Compound, Space group, Case, Theory, Remark, Result
amorphous 50.3HfO2·38SiO2·11.7Ta2O5, -, -, ML-r2SCAN+rVV10, a learned potential made the glass, mass density 6.41 g cm⁻³
CaHfO3, R-3, (0001) surface, an ML model of the study of adsorption in HSE06 (starting from r2SCAN's structures), -, fluorine adsorption energy calculated with the HSE06 hybrid functional 1.75 eV
"interface of Ge0.1875Si0.8125 with Sn0.03125Ge0.96875, (110) orientation, at the in-plane lattice constant of Si0.75Ge0.25", -, -, ML-HSE06 with spin–orbit coupling, this method failed a lab check, ΔEv (Si0.8125Ge0.1875 relative to Ge0.96875Sn0.03125) -0.93 eV
amorphous W87Zr13, -, -, ML-r²SCAN, a learned potential made the glass; the modulus is about 15% above a fully relaxed glass's, elastic modulus 189 GPa